Output of a DFT surrogate for possibly hypothetical materials (not simulated directly).

Q: What does ML-r²SCAN give for Hf8 Rh21 Si1 W1 (P-6m2)?
A: The direction-averaged coefficient of linear thermal expansion (CLTE) at 300 K is 8.0 10⁻⁶/K.

Q: What does ML-r2SCAN, quasi-harmonic to first order give for YZnGe (R-3m)?
A: The mean linear thermal expansion coefficient at 300 K from r2SCAN is 12.6 10⁻⁶/K.

Q: What does ML-r2SCAN, quasi-harmonic to first order give for Nb3Ge3RuRhO4 (C2/m)?
A: The mean linear thermal expansion coefficient at 300 K from r2SCAN is 6.9 10⁻⁶/K.

Q: What does ML-r2SCAN, quasi-harmonic to first order give for Ag3AuIn2(SeO4)6 (P-1)?
A: The mean linear thermal expansion coefficient at 300 K from r2SCAN is 12.7 10⁻⁶/K.

Task: estimate the ML-r²SCAN result for MnCo7 intermetallic (Fm-3m).
Answer: direction-averaged coefficient of linear thermal expansion (CLTE) at 300 K 10.9 10⁻⁶/K

Q: What does ML-r2SCAN+rVV10, quasi-harmonic to first order give for As2 Mo1 P3 Te1 Y5 (C2)?
A: The mean linear thermal expansion coefficient at 300 K from r2SCAN is 9.3 10⁻⁶/K.

Task: estimate the ML-r²SCAN result for Ni2GeO4 (Fd-3m).
Answer: direction-averaged coefficient of linear thermal expansion (CLTE) at 300 K 5.9 10⁻⁶/K

Q: What does ML-r2SCAN, quasi-harmonic to first order give for C8H7N3O2 (P-1)?
A: The mean linear thermal expansion coefficient at 300 K from r2SCAN is 21.2 10⁻⁶/K.

Q: What does ML-r2SCAN, quasi-harmonic to first order give for FeNi intermetallic (R-3m)?
A: The mean linear thermal expansion coefficient at 300 K from r2SCAN is 12.7 10⁻⁶/K.

Task: estimate the ML-r²SCAN result for Ba7Zn21PtS30 (C2221).
Answer: direction-averaged coefficient of linear thermal expansion (CLTE) at 300 K 10.2 10⁻⁶/K

Q: What does ML-r2SCAN, quasi-harmonic to first order give for the yttrium vanadium oxide YVO4 (Pmn21)?
A: The mean linear thermal expansion coefficient at 300 K from r2SCAN is 5.4 10⁻⁶/K.

Task: estimate the ML-r2SCAN, quasi-harmonic to first order result for Ge1 O8 Ti3 (I-42m).
Answer: mean linear thermal expansion coefficient at 300 K from r2SCAN 6.5 10⁻⁶/K

Task: estimate the ML-r²SCAN result for the plutonium gold silicide PuAu2Si2 (I4/mmm).
Answer: direction-averaged coefficient of linear thermal expansion (CLTE) at 300 K 13.8 10⁻⁶/K

Task: estimate the ML-r²SCAN result for the calcium magnesium titanium oxide Ca2MgTi2O7 (P-421m).
Answer: direction-averaged coefficient of linear thermal expansion (CLTE) at 300 K 8.9 10⁻⁶/K

Task: estimate the ML-r2SCAN, quasi-harmonic to first order result for the manganese zirconium germanide Mn2ZrGe2 (C2/m).
Answer: mean linear thermal expansion coefficient at 300 K from r2SCAN 13.5 10⁻⁶/K

Task: estimate the ML-r²SCAN result for NiP3 (Cmmm).
Answer: direction-averaged coefficient of linear thermal expansion (CLTE) at 300 K 8.8 10⁻⁶/K

Q: What does ML-r2SCAN, quasi-harmonic to first order give for the zirconium aluminum nitride Zr6AlN4 (Cmcm)?
A: The mean linear thermal expansion coefficient at 300 K from r2SCAN is 6.8 10⁻⁶/K.

Task: estimate the ML-r2SCAN+rVV10, quasi-harmonic to first order result for CaGeN2 (Pna21).
Answer: mean linear thermal expansion coefficient at 300 K from r2SCAN 5.3 10⁻⁶/K

Q: What does ML-r²SCAN give for La7Mn2Ga2BIr21 (P4/mmm)?
A: The direction-averaged coefficient of linear thermal expansion (CLTE) at 300 K is 8.4 10⁻⁶/K.

Q: What does ML-r²SCAN give for B9 Co16 La2 Mg2 Y2 (Pm)?
A: The direction-averaged coefficient of linear thermal expansion (CLTE) at 300 K is 9.5 10⁻⁶/K.

Q: What does ML-r2SCAN, quasi-harmonic to first order give for Ba6Ti2Al3VGe12 (I4/mmm)?
A: The mean linear thermal expansion coefficient at 300 K from r2SCAN is 14.5 10⁻⁶/K.

Task: estimate the ML-r²SCAN result for Cs2 Hg1 Se4 Si1 (I-42m).
Answer: direction-averaged coefficient of linear thermal expansion (CLTE) at 300 K 25.1 10⁻⁶/K

Q: What does ML-r2SCAN, quasi-harmonic to first order give for Zr6NbIr5 intermetallic (Cmme)?
A: The mean linear thermal expansion coefficient at 300 K from r2SCAN is 7.4 10⁻⁶/K.

Task: estimate the ML-r2SCAN, quasi-harmonic to first order result for Ge2 Mg6 O16 Sc2 Sr3 (Pc).
Answer: mean linear thermal expansion coefficient at 300 K from r2SCAN 9.9 10⁻⁶/K